Machine-learning estimates (not first-principles results)

When O substituting for Se in ordered Mg$_{0.5}$Zn$_{0.5}$Se (No. 31) is calculated with an ML model of the study of a defect (r2SCAN+rVV10, against HSE06's band edges) (remark: further charges may be stable), the defect's formation energy in mid-gap, under the growth that favours it is 1.2 eV.
When Ti$_3$Nb$_6$As$_2$S$_2$O$_{12}$ (No. 1) is calculated with ML-r²SCAN, the estimated band gap is 0.0 eV.
When Zn$_2$MnTe$_3$ (No. 9) is calculated with ML-r2SCAN+rVV10, the hole mass is 0.9 m_e.
When the Sr$_{0.5}$Pb$_{0.5}$Ti$_{0.75}$Ge$_{0.25}$O$_3$/KTaO$_3$ heterojunction grown on Na$_{0.5}$Ag$_{0.5}$TaO$_3$(001) is calculated with an ML model of a dielectric-dependent hybrid + spin-orbit coupling (remark: this method failed a lab check), the electron barrier from the first layer into the second is -0.1 eV.
We ran ML-r2SCAN+rVV10 on a (211)-oriented CuAlGeSiP$_4$ surface (No. 82) and found that its ionization potential is 5.3 eV.
We ran ML-r2SCAN+rVV10 with HSE06 band edges on Pm-3m LaPb3(111) on P63/m Si3N4(10-10), fit 2 (remark: this method failed a lab check) and found that its electron barrier is 3.7 eV.
When CoAl(110) deposited on CeO$_2$(110) (fluorite type) is calculated with ML-r2SCAN+rVV10 with HSE06 band edges, the electron barrier is 0.7 eV.
When Al0.125Ga0.875As/GaAs0.9375P0.0625 on GaAs(110) is calculated with ML-HSE06 + spin-orbit coupling (remark: this method failed a lab check), the electron barrier from the first layer into the second is -0.1 eV.
When Fm-3m CaO(100) on Fd-3m ScNi2(100), fit 3 is calculated with ML-r2SCAN+rVV10 (remark: this method failed a lab check), the work of separation is 1.5 J/m².
When Zr$_4$Sc$_{14}$Ni$_3$Ge$_{24}$ (No. 25) is calculated with ML-r²SCAN, the plasma frequency is 2.9 eV.
When LiCoZn$_4$ (No. 63) is calculated with ML-r²SCAN, the bulk modulus is 82 GPa.
When Zn and K on each other's sites in KNaZnO2 (C2/c) (charge: 0) is calculated with ML-r²SCAN, the energy to exchange two nearby atoms is 2.3 eV.
When non-crystalline 95.3BaO-4.7La$_2$O$_3$ (mol%) is calculated with ML-r2SCAN+rVV10 (remark: a learned potential made the glass), the density is 5.5 g/cm³.
We ran ML-r2SCAN+rVV10 with HSE06 band edges on Fm-3m Cu(100) on C2/m MgV2O6(201) (remark: this method failed a lab check) and found that its electron barrier is 0.5 eV.
We ran ML-r²SCAN on a (100)-oriented ScNiAuIn surface (No. 216) and found that its surface energy is 1.6 J/m2.
When the (0001) surface of SrHfWO6 (P-31c) is calculated with ML-r²SCAN, the ionization potential is 5.2 eV.